Surrogate-model predictions

monoclinic HfO2, nearest-neighbour configuration of substitutional F on the O site and I substituting for O by ML-estimated HSE06 -> binding energy when E_F lies at mid-gap 0.18 eV
rhombohedral LiTaO3, Se_i^0 by ML-predicted r2SCAN -> migration energy 0.84 eV